A fitted model's guesses for materials that may not exist (not first-principles results).

- Ho3S9ScTm2 in Fddd, (001) slab: ML-DFT (r2SCAN) directionally averaged tensile surface stress 0.65 N/m
- Gd3O7Sb in P-1, (102) slab: ML-DFT (r2SCAN) directionally averaged tensile surface stress 2.56 N/m